Calculated results with some random noise added

* monoclinic O2Zr, Ge at the Zr position paired with Y at the Zr position: approximate HSE06 E_b (energy cost of separating the pair) for (Ge_Zr-Y_Zr)[3-] from Ge_Zr[2-] + Y_Zr[-] 0.23 eV
* HfZrO4 (space group Pc), W on Hf's site next to a vacancy of O, an ordered alloy: approximate HSE06 E_b (energy cost of separating the pair) for (W_Hf-V_O)[+] from W_Hf[0] + V_O[+] 0.42 eV